Learned estimates of DFT results for materials that may not exist

[ML-r2SCAN+rVV10] amorphous Y84B16 oxide (remark: a learned potential made the glass): density = 4.87 g/cm³
[ML-r2SCAN] Pd3Ir4Ga (space group No. 123): modulus of rigidity (G) = 101 GPa
[ML-r2SCAN+rVV10] Te45S25P17Se13 glass (remark: a learned potential made the glass): density = 4.32 g/cm³
[ML-r2SCAN+rVV10] NaCa2ThBr8 (space group No. 10): average electron effective mass = 6.5 m_0
[ML-r2SCAN+rVV10 with HSE06 band edges] Hg3CdS4 (space group No. 121), substitutional Ba on the Hg site (remark: further charges may be stable): (+/0) charge transition level above the VBM = 0.10 eV
[ML-r2SCAN] Ca2LaTaO6 (space group No. 148): static ε_r = 34.1
[ML-r2SCAN+U] FeTi5Nb18O36 (space group No. 143): modulus of rigidity (G) = 70 GPa
[ML-r2SCAN] Y3Hf2Pd4 (space group C2/m), (001) surface: work function = 3.30 eV